Machine-learning estimates, not calculations

We ran ML-predicted r2SCAN+rVV10 on the Fm-3m Pt (111)/Pnma Cr3C (001) interface and found that its work per unit area to separate the interface into two free surfaces is 5.82 J m-2.
When the P4/mbm YB4 (100)/C2/m Ni3Sn4 (20-1) interface is calculated with ML-predicted r2SCAN+rVV10, the work per unit area to separate the interface into two free surfaces is 2.56 J m-2.
When the Pm-3m K3AuO (100)/I4_1/a CaMoO4 (001) interface is calculated with ML-predicted r2SCAN+rVV10, the work per unit area to separate the interface into two free surfaces is 0.42 J m-2.
When P-6m2 MoC(11-20) on C2/c Cu6Sn5(001) is calculated with ML-predicted r2SCAN+rVV10, the work per unit area to separate the interface into two free surfaces is 2.77 J m-2.
We ran ML-predicted r2SCAN+rVV10 on the Fm-3m TbTe (100)/Pn-3m Cu2O (111) interface (remark: this method failed a lab check: work of separation) and found that its work per unit area to separate the interface into two free surfaces is 1.77 J m-2.
We ran ML-predicted r2SCAN+rVV10 on the P6_3/mmc Cr2AlC (0001)/Pm-3m YAg (111) interface and found that its work per unit area to separate the interface into two free surfaces is 3.04 J m-2.
When the I4/mcm Hf2Ge (101)/P6_3/mmc Hf (0001) interface is calculated with ML-predicted r2SCAN+rVV10, the work per unit area to separate the interface into two free surfaces is 3.43 J m-2.
We ran ML-predicted r2SCAN+rVV10 on the P-3m1 CaI2 (0001)/Cmc2_1 Rb2Se3 (110) interface and found that its work per unit area to separate the interface into two free surfaces is 0.15 J m-2.
We ran ML-predicted r2SCAN+rVV10 on CuAu(101) on Ti2N(110) (anti-rutile structure) (remark: this method has passed no lab check, and failed one on pairs that react) and found that its reversible work per unit area to separate the interface into two free surfaces is 3.1 J m-2.
We ran ML-predicted r2SCAN+rVV10 on the I4/mcm TiSb2 (110)/P6/mmm HfB2 (10-11) interface and found that its work per unit area to separate the interface into two free surfaces is 2.39 J m-2.
When the P-43m Cu3VSe4 (100)/P4/nmm BiOI (001) interface is calculated with ML-predicted r2SCAN+rVV10, the work per unit area to separate the interface into two free surfaces is 0.52 J m-2.
We ran ML-predicted r2SCAN+rVV10 on Sn-ended SrSnO3 (010) with a V (110) overlayer (remark: this method failed a lab check: a work of adhesion's change between two substrates) and found that its reversible work per unit area to separate the interface into two free surfaces is 4.65 J m-2.
We ran ML-predicted r2SCAN+rVV10 on ZnTiO3 (0001) with a Ti (0001) overlayer (remark: this method failed a lab check: a work of adhesion's change between two substrates) and found that its reversible work per unit area to separate the interface into two free surfaces is 2.41 J m-2.
When the Im-3m Ta (100)/P4_2/mnm CoF2 (100) interface is calculated with ML-predicted r2SCAN+rVV10 (remark: this method failed a lab check: work of separation), the work per unit area to separate the interface into two free surfaces is 2.4 J m-2.
When Pm-3m ZrRu(110) on I4/mcm V5Si3(110) is calculated with ML-predicted r2SCAN+rVV10, the work per unit area to separate the interface into two free surfaces is 4.36 J m-2.
We ran ML-predicted r2SCAN+rVV10 on the Fm-3m BaS (100)/Fm-3m CsF (110) interface and found that its work per unit area to separate the interface into two free surfaces is 0.46 J m-2.
We ran ML-predicted r2SCAN+rVV10 on the Fm-3m Co2MnAl (100)/Fm-3m HfN (100) interface and found that its work per unit area to separate the interface into two free surfaces is 3.03 J m-2.
We ran ML-predicted r2SCAN+rVV10 on the Fm-3m Ni (100)/Pnma BiCuS2 (001) interface (remark: this method failed a lab check: work of separation) and found that its work per unit area to separate the interface into two free surfaces is 2.48 J m-2.
When Pnnm Zr2Se(100) on P6/mmm NbAu2(10-10) is calculated with ML-predicted r2SCAN+rVV10, the work per unit area to separate the interface into two free surfaces is 3.05 J m-2.
When the Fd-3m Pd13Te3 (100)/Fm-3m CaSe (100) interface is calculated with ML-predicted r2SCAN+rVV10 (remark: this method failed a lab check: work of separation), the work per unit area to separate the interface into two free surfaces is 1.31 J m-2.
We ran ML-predicted r2SCAN+rVV10 on the Pbca PdS2 (001)/I-42d SiO2 (001) interface and found that its work per unit area to separate the interface into two free surfaces is 0.47 J m-2.
We ran ML-predicted r2SCAN+rVV10 on the Fm-3m ScS (100)/Fm-3m Cs2ZrCl6 (100) interface (remark: this method failed a lab check: work of separation) and found that its work per unit area to separate the interface into two free surfaces is 0.2 J m-2.
We ran ML-predicted r2SCAN+rVV10 on Pnnm CrB4(001) on P-62m Pd2Si(11-21) and found that its work per unit area to separate the interface into two free surfaces is 3.17 J m-2.
We ran ML-predicted r2SCAN+rVV10 on P4/mmm CuAu(110) on P4/nmm PrOI(001) (remark: this method failed a lab check: work of separation) and found that its work per unit area to separate the interface into two free surfaces is 0.4 J m-2.